# A fitted model's guesses (not first-principles results)

[ML-DFT-r2SCAN] InSnF5 in P21/c: elastic tensor component C44 = 23.0 GPa
[ML-DFT-r2SCAN] Y3Mg2Al4 in C2/m: elastic tensor component C44 = 59.4 GPa